Estimates from a network trained on simulations (not simulated directly):

Compound, Functional, Remark, Static dielectric constant
amorphous Si58N31C11 at 2.618 g/cm³, ML-r2SCAN, a learned potential made the glass, 12.7
amorphous 72ZrO2-20TiO2-8SiO2 (mol%), ML-r2SCAN, a learned potential made the glass, 22.4
a-Si39Sb15Se37Te9, ML-r2SCAN, a learned potential made the glass, 11.3
amorphous Ge81Bi15Al4 oxide, ML-r2SCAN, a learned potential made the glass, 7.7
a-Lu0.7Si0.24In0.06O1.061N0.373, ML-r2SCAN, a learned potential made the glass, 15.0
amorphous Zr57Bi38Nb5 oxide, ML-r2SCAN, a learned potential made the glass, 25.6
amorphous 62SiO2-26.6Ga2O3-11.4GeO2 (mol%), ML-r2SCAN, a learned potential made the glass, 6.24
amorphous Cr78Zr12Si6Ta4 oxide, ML-r2SCAN, a learned potential made the glass, 11.5
amorphous Zr63Ba27Ir10 oxide, ML-r2SCAN, a learned potential made the glass, 18.8
a-As36Al24Se40, ML-r2SCAN, a learned potential made the glass, 11.1
a-ZnO0.353N0.431, ML-r2SCAN, a learned potential made the glass, 14.3
amorphous 71.6HfO2-23.2CaO-3.7P2O5-1.6Al2O3 (mol%), ML-r2SCAN, a learned potential made the glass, 15.8
amorphous Nb49Zr33Hf18 oxide, ML-r2SCAN, a learned potential made the glass, 22.2
amorphous In71Ga29 oxide, ML-r2SCAN, a learned potential made the glass, 15.0
amorphous 61.7WO3-23.5Y2O3-14.8ZrO2 (mol%), ML-r2SCAN, a learned potential made the glass, 14.1
amorphous 59In2O3-41Al2O3 (mol%), ML-r2SCAN, a learned potential made the glass, 13.0
a-Ga23As20In3Se54, ML-r2SCAN, a learned potential made the glass, 12.7
amorphous 40.4Al2O3-52.9SiO2-6.6Y2O3 (mol%), ML-r2SCAN, a learned potential made the glass, 7.32
amorphous N49Bi36B10H5 at 2.541 g/cm³, ML-r2SCAN, a learned potential made the glass, 21.7
amorphous 93SiO2-7SnO2 (mol%), ML-r2SCAN, a learned potential made the glass, 4.17
amorphous Sn72W16S12 oxide, ML-r2SCAN, a learned potential made the glass, 12.9
amorphous 62SnO2-23SiO2-15ZnO (mol%), ML-r2SCAN, a learned potential made the glass, 11.9
amorphous 69.3SrO-30.7P2O5 (mol%), ML-r2SCAN, a learned potential made the glass, 9.2
a-Ge8S75Te17, ML-r2SCAN, a learned potential made the glass, 8.7
a-Si62C38 (ρ = 2.342 g/cm³), ML-r2SCAN, a learned potential made the glass, 15.0
amorphous La53Ta23Al15Ti9 oxide, ML-r2SCAN, a learned potential made the glass, 21.2
amorphous 63BaO-27PbO-10TeO2 (mol%), ML-r2SCAN, a learned potential made the glass, 15.2
amorphous Si60Y40 oxynitride with 25% N, ML-r2SCAN, a learned potential made the glass, 11.1
a-Si0.52Al0.32Ca0.16O0.577N0.735, ML-r2SCAN, a learned potential made the glass, 9.4
amorphous 55BaO-30HfO2-15TiO2 (mol%), ML-r2SCAN, a learned potential made the glass, 15.1
amorphous 36.4Ta2O5-33.1Al2O3-30.5ZrO2 (mol%), ML-r2SCAN, a learned potential made the glass, 14.9
a-Al0.65Hf0.18Si0.17O1.529N0.098, ML-r2SCAN, a learned potential made the glass, 9.6